Learned estimates of DFT results for real and hypothetical materials (not simulated directly)

We ran ML-r²SCAN+rVV10 on glassy SiC (atomic ratio Si:C = 34:66, density 2.448 g/cm³) (remark: a learned potential made the glass) and found that its elastic modulus is 210 GPa. When glassy SiCN (atomic ratio Si:C:N = 9:64:27, density 2.151 g/cm³) is calculated with ML-r²SCAN+rVV10 (remark: a learned potential made the glass), the elastic modulus is 180 GPa. When glassy silicon tantalum aluminum oxide (Si0.79Ta0.12Al0.09O2.015) is calculated with ML-r²SCAN+rVV10 (remark: a learned potential made the glass), the elastic modulus is 66 GPa. When glassy hafnium aluminum strontium oxide (Hf0.83Al0.09Sr0.08O1.875) is calculated with ML-r²SCAN+rVV10 (remark: a learned potential made the glass), the elastic modulus is 139 GPa. When glassy aluminum titanium barium oxide (Ti/(Al+Ti+Ba) = 0.25, Ba/(Al+Ti+Ba) = 0.15) is calculated with ML-r²SCAN+rVV10 (remark: a learned potential made the glass), the elastic modulus is 102 GPa. We ran ML-r²SCAN+rVV10 on glassy Te-Ge-In-Ag (16 at.% Ge, 12 at.% In and 11 at.% Ag, balance Te) (remark: a learned potential made the glass) and found that its elastic modulus is 28.5 GPa. We ran ML-r²SCAN+rVV10 on glassy Te-Si-Sn-S (31 at.% Si, 17 at.% Sn and 9 at.% S, balance Te) (remark: a learned potential made the glass) and found that its elastic modulus is 24.5 GPa. When glassy Se-Nb-Sb (38 at.% Nb and 18 at.% Sb, balance Se) is calculated with ML-r²SCAN+rVV10 (remark: a learned potential made the glass), the elastic modulus is 53 GPa. We ran ML-r²SCAN+rVV10 on amorphous In38Sn35S27 oxide (remark: a learned potential made the glass) and found that its elastic modulus is 86 GPa. We ran ML-r²SCAN+rVV10 on glassy hafnium silicon strontium oxide (Hf0.78Si0.12Sr0.1O1.9) (remark: a learned potential made the glass) and found that its elastic modulus is 125 GPa. We ran ML-r²SCAN+rVV10 on glassy Ge-Se-Si (33 at.% Se and 18 at.% Si, balance Ge) (remark: a learned potential made the glass) and found that its elastic modulus is 53 GPa. When glassy Se-Si-Te (33 at.% Si and 25 at.% Te, balance Se) is calculated with ML-r²SCAN+rVV10 (remark: a learned potential made the glass), the elastic modulus is 13.9 GPa. When glassy TiBSiON (26.9 at.% Ti, 8.9 at.% B, 2.7 at.% Si, 39.4 at.% O and 22.1 at.% N) is calculated with ML-r²SCAN+rVV10 (remark: a learned potential made the glass), the elastic modulus is 136 GPa. When glassy Zn-N (35 at.% N, balance Zn, density 2.551 g/cm³) is calculated with ML-r²SCAN+rVV10 (remark: a learned potential made the glass), the elastic modulus is 128 GPa. When melt-quenched amorphous Zr$_{0.44}$Al$_{0.29}$Y$_{0.27}$O$_{0.842}$N$_{0.585}$ is calculated with ML-r²SCAN+rVV10 (remark: a learned potential made the glass), the elastic modulus is 136 GPa. When melt-quenched amorphous W-Ti-Zr (20 at.% Ti and 7 at.% Zr, balance W) is calculated with ML-DFT-r2SCAN (remark: a learned potential made the glass; the modulus is about 15% above a fully relaxed glass's), the elastic modulus is 169 GPa.